ML-r2SCAN+rVV10 predicts that TlCdInBr4 (P21/m) has a hole effective mass of 1.21 m_0. an ML model of a learned potential predicts that amorphous Si8Ga6Te86 has a mass density (ρ) of 5.36 g/cc. ML-r2SCAN+rVV10 gives amorphous Ge10S63Te27 (remark: a learned potential made the glass) a Young's modulus of 14.5 GPa. ML-r2SCAN+rVV10, averaged at 300 K gives GaVO4 (I41md) an average hole effective mass of 1.63 m_0. ML-r²SCAN predicts that crystalline HfMoC2 on an a-SiO2 substrate (remark: a learned potential made the glass) has a rigid work of separation of 1.02 J m-2. ML-r²SCAN gives orthorhombic TaTcU3(113) (Cmcm, #63) a specific surface energy of 2.07 J m-2. ML-r2SCAN+rVV10 gives monoclinic ScAs3Te6(20-1) (P21/m, #11) a specific surface energy of 0.23 J m-2. ML-r2SCAN+rVV10 with HSE06 band edges predicts that P42/mnm ZnSb2O6(101) on Pn-3m Cu2O(110) has a valence band offset Ev(ZnSb2O6) − Ev(Cu2O) of -2.19 eV. ML-HSE06+D3 predicts that Zn2C8O8N12H20IBr3 (P1) has an estimated band gap of 5.10 eV. ML-r²SCAN gives amorphous Al0.54Si0.34Sc0.12O1.67 (remark: a learned potential made the glass) an energy of formation (E_form) of -3.11 eV per atom. ML-HSE06 predicts that hexagonal SrCu2Ge (P63/mmc, #194) has an estimated band gap of 0.00 eV. ML-r²SCAN gives the (111) surface of Ca2PdIrCu4 (Amm2) a work function of 3.50 eV.